Estimates from a network trained on simulations (not simulated directly):

We ran ML-DD-RSH-CAM on the Lu self-interstitial (Luᵢ) in Lu₃ScO₆ [R3̄] (remark: further charges may be stable) and found that its E_c − ε(0/-) is 0.64 eV.

We ran ML-r2SCAN with HSE06 band edges on substitutional S on the P site (S(P)) in ordered MgSiAs₁.₅P₀.₅ [C2] (remark: further charges may be stable) and found that its E_c − ε(0/-) is 0.15 eV.

When Ag on Ni's site in Ag2NiGeS4 [Pmn21] is calculated with ML-r2SCAN with HSE06 band edges (remark: further charges may be stable), the E_c − ε(0/-) is 1.21 eV.

When substitutional N on the Te site (N(Te)) in BiSiTe₃ [R3̄] is calculated with ML-r2SCAN+rVV10 with HSE06 band edges (remark: further charges may be stable), the E_c − ε(0/-) is 1.20 eV.

When substitutional N on the Te site (N(Te)) in CuGaTe₂ [I4̄2d] is calculated with ML-r2SCAN+rVV10 with HSE06 band edges (remark: further charges may be stable), the E_c − ε(0/-) is 1.37 eV.

We ran ML-r2SCAN with HSE06 band edges on substitutional Ge on the P site (Ge(P)) in HgP₂ [Pna2₁] (remark: further charges may be stable) and found that its E_c − ε(0/-) is 1.56 eV.

We ran ML-r2SCAN with HSE06 band edges on a Ca-on-Y antisite (Ca(Y)) in Ca₂YNbO₆ [Pc] (remark: further charges may be stable) and found that its E_c − ε(0/-) is 4.18 eV.

We ran ML-r2SCAN+rVV10 with HSE06 band edges on Ag vacancy in BaLaAgS3 [Cmcm] (remark: further charges may be stable) and found that its E_c − ε(0/-) is 2.41 eV.